Machine-learning estimates, not calculations

litharge-type SnO, Zn_Sn-K_i complex by surrogate HSE06 (remark: shallow levels aren't counted) => 0/-1 level relative to the VBM 0.22 eV
zircon-type HfSiO4, C_Si-La_Hf pair by surrogate HSE06 (remark: shallow levels aren't counted) => transition level above valence band (0/-1) 1.41 eV
theta-Al2O3 [C2/m], Se substituting for O and one W atom in place of a host Al atom on neighbouring sites by surrogate HSE06 => binding energy (positive if they attract) (between neutral defects) 0.64 eV
monoclinic ZrO2 [P21/c], 1NN complex of an extra Cr atom between lattice sites with one Al atom in place of a host Zr atom by ML-estimated HSE06 (remark: shallow levels aren't counted) => transition level above valence band (0/-1) 4.29 eV
hexagonal La2O3 [P-3m1], Si_La substitutional defect with the Si_La substitutional defect as its nearest neighbour by ML-estimated HSE06 => binding energy (attraction positive) for Si_La(-1) + Si_La(-1) → Si_La–Si_La(-2) 0.65 eV
monoclinic Ga2O3, complex of Fe in place of one Ga atom and Mo replacing a Ga atom by surrogate HSE06 => binding energy (attraction positive) for Fe_Ga(0) + Mo_Ga(+2) → Fe_Ga–Mo_Ga(+2) 0.09 eV
wurtzite AlN, chromium interstitial beside indium replacing an aluminum atom by ML-estimated HSE06 => binding energy for In_Al(0) + Cr_i(+1) → In_Al–Cr_i(+1) 0.09 eV
monoclinic HfO2, complex of Y at a Hf site and a Ni interstitial by estimated HSE06 (remark: shallow levels aren't counted) => +1/0 level, VBM-referenced 2.49 eV
cubic BN, Be_B bound to a nearest-neighbour B vacancy [-4] by ML-predicted r2SCAN => migration energy 2.87 eV
diamond cubic Si, single Zn atom replacing Si and Au at a site normally held by Si side by side by ML-predicted HSE06 => neutral binding energy 1.68 eV
bixbyite Y2O3, F_O substitutional defect with a single C atom replacing O as its nearest neighbour by estimated HSE06 (remark: shallow levels aren't counted) => -1/-3 level relative to the VBM 5.63 eV
Hf0.5Zr0.5O2 in hafnia's polar orthorhombic form, with Hf and Zr in alternate (001) planes, N at an interstitial site and the V_O defect side by side by ML-HSE06 (remark: shallow levels aren't counted) => transition level for 0/-1 relative to the VBM 4.36 eV
bulk 2H-MoS2, single O atom replacing S as a nearest neighbour of Ca at a site normally held by Mo by ML-predicted HSE06 (remark: shallow levels aren't counted) => E_C − ε(0/-1) 1.12 eV
TaN, Pd on the N site paired with a N vacancy, WC-type by surrogate r2SCAN => migration barrier 4.71 eV
orthorhombic Si2N2O, Zn at a Si site beside substitutional Al on the Si sublattice by surrogate HSE06 => binding energy of the complex formed via Al_Si(-1) + Zn_Si(-1) → Al_Si–Zn_Si(-2) -0.4 eV
wurtzite ZnO, complex of K in place of one Zn atom and substitutional Na on the Zn sublattice by estimated HSE06 (remark: shallow levels aren't counted) => thermodynamic 0/-2 level above the valence band 0.79 eV